Compound; Symmetry; Method; Net magnetic moment [μB/atom]
monoclinic N5 Ti3 Zr2; C2/m; ML-r²SCAN; 0.000